1. monoclinic PaScBa₂O₆ (No. 6): ML-r²SCAN+rVV10 electron band mass 19 m_e
2. Ga3Re(NO2)4(NO3)16 (P1): ML-r²SCAN+rVV10 electron band mass 31 m_e
3. rhombohedral ScY₃O₆ (No. 148): ML-HSE06 with spin-orbit coupling where it matters, over all directions electron band mass 0.6 m_e
4. monoclinic C₁₅H₁₆N₂OS (No. 4): ML-r²SCAN+rVV10 electron band mass 6 m_e
5. CaMnTe2O7 (P21/c): ML-r²SCAN+U electron band mass 1.4 m_e
6. orthorhombic CuYOS (No. 59): ML-r²SCAN electron band mass 0.4 m_e
7. monoclinic V₃RhO₉ (No. 15): ML-r²SCAN electron band mass 1.5 m_e
8. orthorhombic C₂H₉Zn₂N₂S₃As (No. 17): ML-r²SCAN+rVV10 electron band mass 1.3 m_e